Predictions of a model fitted to DFT (not calculations)

ML-DFT (r2SCAN) gives amorphous TeO₂-TiO₂ (molar ratio 86:14) (remark: a learned potential made the glass) a total dielectric constant (electronic + ionic) of 24.